1. MnHfF6 (R-3, #148): ML-r²SCAN+U (remark: without LO-TO splitting) top zone-centre optical mode 638 cm⁻¹
2. GdWO4Cl (C2/m): ML-DFT-HSE06 ε∞ 3.2
3. AlTi2O5 (P2/m): ML-DFT-r2SCAN free-carrier plasma frequency 1.0 eV
4. amorphous Ti79Co19Si2 oxide: ML-r²SCAN+rVV10 (remark: a learned potential made the glass) mass density 4.1 g/cm^3
5. LiAsTe2 (R-3), neutral As vacancy, As-rich: ML-DFT-r2SCAN formation energy E_f 1.3 eV
6. crystalline MoTc/a-Al2O3: ML-DFT-r2SCAN (remark: a learned potential made the glass; this method failed a lab check) effective metal work function 4.3 eV
7. film of V3Pd on GaP(100): ML-DFT-r2SCAN specific interfacial energy 0.2 J/m²
8. 1L WSSe (S side down) supported on ZrSiTe: ML-r²SCAN+rVV10 with HSE06 band edges (remark: this method failed a lab check) n-SBH 0.9 eV
9. Er4RuHg (F-43m, #216): ML-DFT-r2SCAN ρ(300 K) 182 μΩ cm
10. TaGaON glass (21.2 at.% Ta, 13.6 at.% Ga, 48.9 at.% O and 16.3 at.% N): ML-DFT-r2SCAN (remark: a learned potential made the glass) estimated band gap Eg including band-tail states 2.8 eV
11. La2Ag3Ga5 (P-4m2, #115): ML-DFT-r2SCAN shear modulus 33 GPa
12. interface of Ga0.9375Al0.0625N with Al0.8125In0.1875N, (0001) orientation, at the in-plane lattice constant of ZnO: ML-HSE06+SOC (remark: this method failed a lab check) barrier height for electrons going from Al0.0625Ga0.9375N to In0.1875Al0.8125N 0.3 eV
13. Mg2NF (I41/amd), S on F's site: ML-r²SCAN with HSE06 band edges (remark: further charges may be stable) E(0/-1) - E_VBM 1.2 eV
14. Ta(110) on Ga2O3(100) (β-gallia structure): ML-r²SCAN+rVV10 with HSE06 band edges n-SBH 0.2 eV
15. Be2Sn2AsP3 (C2, #5), S at an interstitial site (S_i): an ML model of the study of a defect (r²SCAN, against HSE06's band edges) (remark: further charges may be stable) defect formation enthalpy at mid-gap EF under the growth conditions most favourable to the defect 3.3 eV
16. calcium cyanamide (R-3m, #166), C_N–N_C double antisite, charge: 0: ML-DFT-r2SCAN E_f (close antisite pair) 3.0 eV
17. Cu(110) on HfSiO4(110): ML-r²SCAN+rVV10 with HSE06 band edges (remark: this method failed a lab check) n-SBH 2.3 eV
18. YAlO3(001) on a SnSe2(0001) substrate: ML-r²SCAN+rVV10 with HSE06 band edges barrier height for holes going from YAlO3 to SnSe2 -1.1 eV
19. Pmc21 AlGaN2(100) [wurtzite (11-20)] on I-42d CuInS2(110): ML-r²SCAN+rVV10 (remark: this method failed a lab check) work of separation 1.2 J/m²
20. Rb2Mn2O3 (Amm2): ML-DFT-HSE06 estimated bandgap energy 2.4 eV
21. Ba4Cu2O7 (P2_1/c, #14), (10-1) slab, from the bulk band edges: ML-DFT-r2SCAN ionization energy 3.4 eV
22. Ge7PF32 (I-43m, #217): ML-DFT-r2SCAN shear modulus 8 GPa
23. silicon tantalum oxide glass (Ta/(Si+Ta) = 0.37): an ML model of a learned potential mass density 3.9 g/cm^3
24. AgPbBi3Te3 (Pm-3m, #221): ML-r²SCAN+rVV10 formation energy from the elements -0.1 eV/atom
25. tin (I4_1/amd, #141), Se as a dilute alloying solute: ML-DFT-r2SCAN ΔH_sol (elemental solute reference) -0.2 eV
26. SiGe3 channel with an a-SiO0.44N1.04 dielectric: ML-r²SCAN with hybrid band edges (remark: a learned potential made the glass; this method failed a lab check) electron tunneling barrier 2.8 eV
27. BaZr3O4N2 (C2/m): ML-DFT-r2SCAN mh* 2.1 m_e
28. Sc3Nb/a-HfO2: ML-DFT-r2SCAN (remark: a learned potential made the glass; this method failed a lab check) effective metal work function 3.3 eV
29. Im-3m W(100) on P63/m LaBr3(10-11): ML-r²SCAN+rVV10 with HSE06 band edges (remark: this method failed a lab check) n-SBH 1.2 eV
30. SrScTi2N6 (Immm, #71): ML-DFT-r2SCAN shear modulus 58 GPa
31. Ba20Ga5Rh7O44 (Pm, #6): ML-r²SCANh formation energy from the elements -2.3 eV/atom
32. silicon phosphorus oxide glass (Si0.91P0.09O2.045): ML-r²SCAN+rVV10 (remark: a learned potential made the glass) modulus of elasticity 65 GPa